Neural-network predictions for possibly hypothetical materials:

Calculations on non-crystalline aluminum zirconium lanthanum oxide (Al0.43Zr0.36La0.21O1.68) with ML-r2SCAN+rVV10 (remark: a learned potential made the glass) yield a formation energy relative to the pure elements of -3.52 eV/atom.

Calculations on non-crystalline aluminum strontium zirconium oxide (Al0.83Sr0.13Zr0.04O1.455) with ML-r2SCAN+rVV10 (remark: a learned potential made the glass) yield a formation energy relative to the pure elements of -3.27 eV/atom.

With ML-r2SCAN+rVV10, we obtain for non-crystalline indium strontium silicon gallium oxide (In0.43Sr0.24Si0.2Ga0.13O1.48) (remark: a learned potential made the glass) a formation energy relative to the pure elements of -2.41 eV/atom.

Calculations on non-crystalline tantalum lead oxide (Ta0.63Pb0.37O1.945) with ML-r2SCAN+rVV10 (remark: a learned potential made the glass) yield a formation energy relative to the pure elements of -2.62 eV/atom.

With ML-r2SCAN+rVV10, we obtain for amorphous Sb44Se56 (remark: a learned potential made the glass) a formation energy relative to the pure elements of -0.16 eV/atom.

Calculations on non-crystalline SiLaON (21.2 at.% Si, 19.6 at.% La, 33.7 at.% O and 25.4 at.% N) with ML-r2SCAN+rVV10 (remark: a learned potential made the glass) yield a formation energy relative to the pure elements of -2.55 eV/atom.

Calculations on non-crystalline tantalum aluminum oxide (Ta0.63Al0.37O2.13) with ML-r2SCAN+rVV10 (remark: a learned potential made the glass) yield a formation energy relative to the pure elements of -3.07 eV/atom.

Calculations on amorphous 58.7SiO2·19.8In2O3·21.6ZnO with ML-r2SCAN+rVV10 (remark: a learned potential made the glass) yield a formation energy relative to the pure elements of -2.38 eV/atom.

Calculations on amorphous Cu61Pd39 with ML-r²SCAN (remark: a learned potential made the glass) yield a formation energy relative to the pure elements of -0.01 eV/atom.

With ML-r2SCAN+rVV10, we obtain for non-crystalline tantalum hafnium oxide (Ta0.76Hf0.24O2.38) (remark: a learned potential made the glass) a formation energy relative to the pure elements of -3.18 eV/atom.

Calculations on a-La-Al-Mo (27 at.% Al and 4 at.% Mo, balance La) with ML-r²SCAN (remark: a learned potential made the glass) yield a formation energy relative to the pure elements of -0.10 eV/atom.

Calculations on amorphous Si55B45 oxynitride with 45% N with ML-r2SCAN+rVV10 (remark: a learned potential made the glass) yield a formation energy relative to the pure elements of -1.88 eV/atom.

Calculations on amorphous Sb46As14Te40 with ML-r2SCAN+rVV10 (remark: a learned potential made the glass) yield a formation energy relative to the pure elements of 0.06 eV/atom.

With ML-r²SCAN, we obtain for a-Co-B-Ta (12 at.% B and 7 at.% Ta, balance Co) (remark: a learned potential made the glass) a formation energy relative to the pure elements of 0.05 eV/atom.

With ML-r²SCAN, we obtain for amorphous P57B43 (remark: a learned potential made the glass) a formation energy relative to the pure elements of -0.11 eV/atom.

Calculations on amorphous Se57Zn43 oxide with ML-r2SCAN+rVV10 (remark: a learned potential made the glass) yield a formation energy relative to the pure elements of -1.31 eV/atom.